Surrogate-model predictions

Task: estimate the ML-predicted HSE06 result for a nearest-neighbor pair of an Y_Zn substitution and Ga at a Zn site in B4 ZnO.
Answer: energy gain upon Ga_Zn(+1) + Y_Zn(+1) → Ga_Zn–Y_Zn(+2) -0.43 eV